## P2XeBr6F7 (space group Cm)
ML-r²SCAN+rVV10 results
elastic tensor component C11: 18 GPa

## In4Ga2SnRh10 (space group No. 12)
ML-r2SCAN results
elastic tensor component C11: 285 GPa